Machine-learning estimates, not calculations

When migration of the Cl interstitial in bulk 2H-WS2 (1- charge state) is calculated with ML-estimated HSE06, the migration barrier is 1.15 eV.
When a complex of a W-for-Sn substitution and H in an interstitial position in rutile SnO2 (P42/mnm) is calculated with ML-predicted HSE06, the E_b (W_Sn (q = +1) + H_i (q = +1) ⇌ (W_Sn–H_i) (q = +2), positive if bound) is -0.29 eV.
When a complex of a N vacancy defect and Mn in an interstitial position in wurtzite GaN (P63mc) is calculated with ML-predicted HSE06 (remark: shallow levels aren't counted), the (2+/1+) thermodynamic transition level above the valence band edge is 1.76 eV.
We ran ML-estimated HSE06 on Lu on La's site next to Nb on La's site in hexagonal La2O3 (P-3m1) (remark: shallow levels aren't counted) and found that its (2-/3-) thermodynamic transition level above the valence band edge is 5.22 eV.
We ran estimated HSE06 on a complex of an As-for-Mg substitution and a Mg vacancy defect in MgO (Fm-3m) (remark: shallow levels aren't counted) and found that its (1+/0) thermodynamic transition level above the valence band edge is 2.98 eV.
We ran estimated HSE06 on S on As's site next to interstitial As in zinc-blende GaAs (F-43m) and found that its E_b (neutral defects, positive if bound) is 1.43 eV.
We ran ML-HSE06 on La on Hf's site next to interstitial Cu in HfZrO4 (Pc) (an ordered alloy) and found that its E_b (neutral defects, positive if bound) is 4.58 eV.
We ran ML-estimated HSE06 on a complex of a Ni-for-Hf substitution and an O vacancy defect in HfO2 (Pca21) (remark: shallow levels aren't counted) and found that its (2-/3-) thermodynamic transition level below the conduction band edge is 1.08 eV.
We ran surrogate HSE06 on C on O's site next to interstitial N in rutile TiO2 (P42/mnm) (remark: shallow levels aren't counted) and found that its (1+/1-) thermodynamic transition level above the valence band edge is 2.81 eV.
When a complex of a Ba-for-Ga substitution and a P-for-O substitution in beta-Ga2O3 is calculated with ML-HSE06, the E_b (neutral defects, positive if bound) is 2.15 eV.
We ran estimated HSE06 on a complex of a Ca-for-Al substitution and a Sc-for-Al substitution in w-AlN (remark: shallow levels aren't counted) and found that its (1+/0) thermodynamic transition level above the valence band edge is 0.51 eV.
When Si migration by the interstitial mechanism in Ge (Fd-3m) (diamond-cubic, charge 0) is calculated with ML-estimated r2SCAN, the migration barrier is 0.61 eV.
When a complex of a Na-for-Al substitution and Ni in an interstitial position in α-Al2O3 is calculated with surrogate HSE06, the E_b (Na_Al (q = -1) + Ni_i (q = +2) ⇌ (Na_Al–Ni_i) (q = +1), positive if bound) is 2.66 eV.
We ran ML-HSE06 on a complex of a Zn-for-Ga substitution and a Zn-for-Ga substitution in zinc-blende GaP (F-43m) and found that its E_b (Zn_Ga (q = -1) + Zn_Ga (q = -1) ⇌ (Zn_Ga–Zn_Ga) (q = -2), positive if bound) is -0.35 eV.
We ran ML-estimated HSE06 on a complex of a P-for-O substitution and an O self-interstitial in wurtzite ZnO (remark: shallow levels aren't counted) and found that its (4+/3+) thermodynamic transition level above the valence band edge is 0.37 eV.
When a complex of a Ca-for-Ge substitution and a Mg-for-Ge substitution in α-quartz GeO2 is calculated with surrogate HSE06, the E_b (Ca_Ge (q = -2) + Mg_Ge (q = -1) ⇌ (Ca_Ge–Mg_Ge) (q = -3), positive if bound) is -0.41 eV.